Estimated by a model fitted to DFT

According to ML-predicted r2SCAN+rVV10, the I4/m Nb<sub>4</sub>N<sub>5</sub>(100)/I4/mcm TiSb<sub>2</sub>(101) interface has a work of separation of 2.16 J/m².

At the ML-predicted r2SCAN+rVV10 level, the I4/mmm NbGa<sub>3</sub>(101)/Fm-3m Au(110) interface shows a work of separation of 2.66 J/m².

At the ML-predicted r2SCAN+rVV10 level, the Pm-3m PdCu<sub>3</sub>(110)/Fm-3m SnF<sub>3</sub>(110) interface (remark: this method failed a lab check: work of separation) shows a work of separation of 1.3 J/m².

According to ML-predicted r2SCAN+rVV10, the P6<sub>3</sub>/mmc Ti<sub>3</sub>SiC<sub>2</sub>(0001)/Fm-3m MgO(100) interface (remark: this method failed a lab check: work of separation) has a work of separation of 0.89 J/m².

According to ML-predicted r2SCAN+rVV10, the Pnma CoB(110)/R-3m NaYS<sub>2</sub>(10-14) interface (remark: this method failed a lab check: work of separation) has a work of separation of 1.4 J/m².

According to ML-predicted r2SCAN+rVV10, Fm-3m CaO(100) on I-4 Cu2ZnSnS4(001) has a work of separation of 0.96 J/m².

According to ML-predicted r2SCAN+rVV10, the Fm-3m TiN(100)/P-42<sub>1</sub>c Pd<sub>4</sub>S(100) interface has a work of separation of 2.22 J/m².

At the ML-predicted r2SCAN+rVV10 level, P6/mmm YB2(10-10) on P63/mcm Hf5Si3(0001) shows a work of separation of 5.37 J/m².